Every entry in this file is a machine-learned estimate of what the listed functional would return, not a calculated or measured result. Some random noise has been added.

If you need the binding energy Eb (neutral pair from neutral constituents, > 0 is attractive) for the Ru-Li pair (Ru(Ge)–Li(i)) in α-germanium, ML-predicted HSE06 gives 1.2 eV.
With exchange and correlation described by ML-predicted HSE06, the association energy (energy cost of separating the pair) for neutral pair from neutral constituents for In on Ge's site next to O on Si's site in zinc-blende SiGe (F-43m, an ordered alloy) is 1.7 eV.
Note on the sodium-indium pair (Na_i–In_Ge) in zinc-blende Si0.5Ge0.5 (#216, chemically ordered alloy): binding energy Eb for neutral defects (positive means attraction) with ML-predicted HSE06 is about 1.7 eV.
Using ML-predicted HSE06, we find that the capture energy (drop in energy on adding one neutral interstitial to the neutral cluster) for the complex formed when an interstitial N atom joins the vacancy-centred Be4V cluster in Ge is 4.5 eV.
